Estimated by a model fitted to DFT

Compound, Method, Remark, Work of separation (WoS) [J/m²]
Zr5Si3 (10-10) grown on WSe2 (0001), ML-estimated r2SCAN+rVV10, this method failed a lab check: work of separation, 1.5
Imm2 Cu2GeTe3(121) on I4/mcm Mo5Ge3(110), ML-estimated r2SCAN+rVV10, -, 2.6